Surrogate-model predictions

ordered Hf0.5Zr0.5O2 [Pc], (V(Zr)–V(Hf)) defect complex, modeled as an ordered alloy / estimated HSE (remark: shallow levels aren't counted) / transition level ε(−/2−) measured from the VBM 1.58 eV
2H-AlN, (N(i)–Mg(Al)) defect complex / ML-HSE (remark: shallow levels aren't counted) / transition level ε(−/2−) measured from the VBM 3.46 eV
rutile SnO2 [P4_2/mnm], (Li(Sn)–Ga(Sn)) defect complex / ML-HSE (remark: shallow levels aren't counted) / transition level ε(+/0) measured from the VBM 0.52 eV
Si-I, (Si(i)–Pd(Si)) defect complex / estimated HSE (remark: shallow levels aren't counted) / transition level ε(+/0) measured from the VBM 0.49 eV
monoclinic HfO2, (Si(Hf)–As(O)) defect complex / estimated HSE (remark: shallow levels aren't counted) / transition level ε(−/3−) measured from the VBM 5.47 eV
h-BN [P63/mmc], Hf on B's site next to Li on B's site / ML-predicted HSE (remark: shallow levels aren't counted) / transition level ε(+/0) measured from the VBM 1.57 eV